Surrogate-model predictions

Within ML-HSE06, Ag on the C sublattice immediately neighbouring Zn at a site normally held by C in 4H-SiC [P63mc] (remark: shallow levels aren't counted) is found to have a (-2/-3) level measured from the valence band maximum of 2.49 eV.

B substituting for Hf directly beside the Hf_i defect in polar orthorhombic HfO2 was studied in ML-estimated HSE06, where its neutral complex dissociation energy equals 6.09 eV.

Within ML-r2SCAN, He_int^+2 in Al2O3 [R-3c] (corundum) is found to have a migration barrier of 3.02 eV.

The nearest-neighbour configuration of a single F atom replacing N and substitutional Lu on the Ga site in wurtzite GaN [P63mc] was studied in surrogate HSE06 (remark: shallow levels aren't counted), where its ε(+2/0) above the valence band maximum equals 2.54 eV.

F on the O sublattice in the first coordination shell of Re at a site normally held by Zr in monoclinic ZrO2 [P21/c] was studied in ML-HSE06, where its complex binding energy, F_O(+1) + Re_Zr(0) → F_O–Re_Zr(+1) equals -0.01 eV.

Within ML-estimated HSE06, the H interstitial as a nearest neighbour of one Zn atom in place of a host Si atom in α-quartz SiO2 is found to have a binding energy of the pair in charge state 0 of 2.26 eV.

Within ML-estimated HSE06, an empty Ga lattice site immediately neighbouring a single Nb atom replacing Ga in monoclinic Ga2O3 (remark: shallow levels aren't counted) is found to have a -1/-2 charge-state transition energy above the VBM of 4.05 eV.